Values estimated by a neural network (not calculations)

Compound, Symmetry, System, Functional, Surface energy σ [J/m²]
ordered MgTe0.5Se0.5, No. 8, (010) surface, ML-r2SCAN+rVV10, 0.51
Cd2MgO3, No. 44, (010) surface, ML-DFT (r2SCAN), 1.10
Y10Zn3Si7Ni7Pd, No. 160, (0001) surface, ML-DFT (r2SCAN), 1.31
Rb2MgHfO2F4, No. 123, (001) surface, ML-DFT (r2SCAN), 0.44
SrHgNpBr6, No. 149, (10-10) surface, ML-r2SCAN+rVV10, 0.15
Hg3SeS2, No. 62, (120) surface, ML-DFT (r2SCAN), 0.16
YScGa, No. 62, (001) surface, ML-DFT (r2SCAN), 1.32
ordered ZrSb0.5As0.5, No. 194, (21-30) surface, ML-DFT (r2SCAN), 1.30